Predictions of a model fitted to DFT for known or invented materials.

- amorphous GeSiTeSeS (atomic ratio Ge:Si:Te:Se:S = 26:6:44:8:16): an ML model of a learned potential density 4.46 g/cm³